Surrogate-model predictions

| Compound | Symmetry | Case | Functional | Remark | Result |
|---|---|---|---|---|---|
| β-Si$_3$N$_4$ | P6$_3$/m | beryllium–gallium defect pair (BeSi–GaSi) | estimated HSE06 | shallow levels aren't counted | triple acceptor level (2-/3-) above E$_v$ 2.42 eV |
| monoclinic HfO$_2$ | - | sodium–niobium defect pair (NaHf–NbHf) | surrogate HSE06 | shallow levels aren't counted | transition level (3-/4-) above E$_v$ 5.31 eV |
| β-Ga$_2$O$_3$ | C2/m | molybdenum–lithium defect pair (Mo$_{\mathrm{Ga}}$–Li$_{\mathrm{i}}$) | ML-estimated HSE06 | shallow levels aren't counted | transition level (4+/3+) above E$_v$ 1.05 eV |
| 4H-SiC | - | tellurium–titanium defect pair (TeSi–TiSi) | surrogate HSE06 | shallow levels aren't counted | acceptor ionization energy (0/1-) 2.91 eV |